ML-r2SCAN+rVV10 predicts that GeAs2Se4 (100) (space group P42/m, No. 84) has an ionization energy of 5.45 eV.
ML-r²SCAN gives the (001) surface of Sr6Al2O8(NH2)Br (space group C2) an ionization energy of 4.12 eV.